| crystal | symmetry | method | absorption of a small sphere in water (400 to 700 nm) [μm²/μm³] |
|---|---|---|---|
| Sc2NiP | Amm2 | ML-r2SCAN | 16.1 |